Estimates, from a fitted model

Columns: ML-estimated bulk modulus B [GPa]; ML-estimated shear modulus [GPa]; ML-estimated enthalpy of formation [eV/atom]; ML-estimated volume per atom [Å^3]
ZrFe2O4 146 51 -2.40 11.64
Mn2CO4 109 40 -1.90 10.99
Ti3Si0.79Ge0.21C2 180 140 -0.90 12.04
TcAgBrCl4 19.0 8.0 -0.83 25.1
KO10 12.6 7.7 -0.23 15.00
Rb2Sn2S3 17.3 10 -0.92 31.8
Rb3VO4 32.4 12 -2.33 20.2
PtSe 104 27 -0.32 20.7
Mn0.9Fe0.1CoGe 127 63 -0.25 12.85
S13C2 9.6 5.9 0.12 23.6
Ni2N 203 66 0.06 9.53
Cs2BSBr3 10.2 4.6 -1.44 35.4
WTi2 153 46 -0.02 16.60
Ce4TiO8 125 56 -3.72 14.91
Ba2K2P2B2O11 65 34 -2.92 13.82
Tb3Al5PtSe14 47.7 23 -1.32 24.0